NbRhGe (niobium rhodium germanide) (#62) was studied in ML-r2SCAN meta-GGA, where its permittivity at 633 nm (ε2) equals 28.1.